Estimated by a model fitted to DFT

{"formula": "monoclinic hafnium dioxide", "case": "As_Hf–S_O complex", "xc": "estimated DFT-HSE06", "pair binding energy for neutral pair from neutral constituents (positive = bound) [eV]": 1.28}
{"formula": "3C-carborundum", "case": "Pd_C–V_Si complex", "xc": "estimated DFT-HSE06", "remark": "shallow levels aren't counted", "(+/0) defect level above the top of the valence band [eV]": 0.86}